Ba3Pd4Sb4 (C2/m); ML-r²SCAN; absorptive part of the interband relative permittivity at 5 eV: 6.69
Cu2AuAl2 (C2/m); ML-r²SCAN; absorptive part of the interband relative permittivity at 5 eV: 5.60
MnRhIr4 (Cmmm); ML-r²SCAN; absorptive part of the interband relative permittivity at 5 eV: 6.74
Ta2AuAlB8 (I4mm); ML-r²SCAN; absorptive part of the interband relative permittivity at 5 eV: 10.4
Pt2Ga2Bi (I4/mmm); ML-r²SCAN; absorptive part of the interband relative permittivity at 5 eV: 7.70
Y3AlRh4 (R-3m); ML-r²SCAN; absorptive part of the interband relative permittivity at 5 eV: 11.0
Pd12BiFe3 (P4/mmm); ML-r²SCAN; absorptive part of the interband relative permittivity at 5 eV: 5.58
Li2BiSnSe4 (R3m); ML-r²SCAN; absorptive part of the interband relative permittivity at 5 eV: 8.38
Cu2GeTe3 (Cc); ML-r²SCAN; absorptive part of the interband relative permittivity at 5 eV: 8.8
Sc2IrPtIn4 (Amm2); ML-r²SCAN; absorptive part of the interband relative permittivity at 5 eV: 8.21
Ga18CuPd9Rh2 (Pnnm); ML-r²SCAN; absorptive part of the interband relative permittivity at 5 eV: 7.94
Pt2IrGa3Sb4 (P-4m2); ML-r²SCAN; absorptive part of the interband relative permittivity at 5 eV: 9.6